Surrogate-model predictions

We ran ML-r²SCAN on interstitial C (C_{i}) diffusion in germanium(IV) oxide (space group P3121) (α-quartz, neutral) and found that its migration barrier is 2.27 eV. When a vacancy on the La sublattice adjacent to a vanadium interstitial in hexagonal lanthanum sesquioxide is calculated with ML-HSE, the binding energy of the complex for V_{La}³⁻ + vanadium_{i}³⁺ -> (V_{La}-vanadium_{i})⁰ (isolated defects minus complex) is 3.24 eV. When the Ca–Ga complex (Ca_{Si}–Ga_{N}) in β-trisilicon tetranitride (space group P63/m) is calculated with ML-HSE, the binding energy of the complex for Ca_{Si}⁰ + Ga_{N}²⁺ -> (Ca_{Si}-Ga_{N})²⁺ (isolated defects minus complex) is 4.67 eV. We ran surrogate HSE on In on Ga's site next to interstitial C in β-Ga2O3 (space group C2/m) (remark: shallow levels aren't counted) and found that its transition level ε(2+/+) measured from the VBM is 2.34 eV. When interstitial I (I_{i}) diffusion in gallium monoarsenide (space group F-43m) (zinc-blende, +1 charge state) is calculated with ML-predicted HSE, the migration barrier is 1.24 eV. We ran surrogate HSE on the P–H complex (P_{O}–H_{i}) in ferroelectric orthorhombic hafnium(IV) oxide and found that its binding energy of the complex for Fermi level at the conduction band minimum (isolated defects minus complex) is 0.28 eV. When migration of the Cl_{O}–V_{O} pair in magnesium monoxide (space group Fm-3m) (rock-salt, +1 charge state) is calculated with estimated HSE, the migration barrier is 4.78 eV. When interstitial S (S_{i}) diffusion in silicon(IV) oxide (space group P3221) (α-quartz, +2 charge state) is calculated with surrogate HSE, the migration barrier is 0.98 eV. When Cl on S's site next to interstitial Ni in zinc-blende ZnS (space group F-43m) is calculated with surrogate HSE (remark: shallow levels aren't counted), the transition level ε(2+/+) measured from the VBM is 0.85 eV. We ran ML-estimated HSE on the Ti–Be complex (Ti_{Si}–Be_{i}) in diamond cubic elemental silicon (space group Fd-3m) and found that its binding energy of the complex for neutral pair from neutral constituents (isolated defects minus complex) is 0.44 eV. We ran ML-estimated HSE on Sn on Hf's site next to Ti on Hf's site in HfSiO4 (space group I41/amd) (remark: shallow levels aren't counted) and found that its transition level ε(0/-) measured down from the CBM is 3.48 eV. We ran surrogate r²SCAN on interstitial Ga (Ga_{i}) diffusion in zinc monoselenide (space group F-43m) (zinc-blende, +3 charge state) and found that its migration barrier is 1.29 eV. We ran surrogate HSE on the P–Ti complex (P_{N}–Ti_{Ga}) in wurtzite gallium mononitride and found that its binding energy of the complex for neutral pair from neutral constituents (isolated defects minus complex) is 0.19 eV. We ran estimated HSE on the Se–H complex (Se_{Si}–H_{i}) in 4H-carborundum and found that its binding energy of the complex for Fermi level in the middle of the gap (isolated defects minus complex) is 1.14 eV. When interstitial Cr (Cr_{i}) diffusion in tin(II) oxide (space group P4/nmm) (tetragonal, neutral) is calculated with ML-r²SCAN, the migration barrier is 0.63 eV. We ran estimated HSE on the Li–Sr complex (Li_{Zn}–Sr_{Zn}) in indium gallium zinc oxide (space group P2/m) (compositionally ordered alloy) and found that its binding energy of the complex for Fermi level at the conduction band minimum (isolated defects minus complex) is 0.15 eV.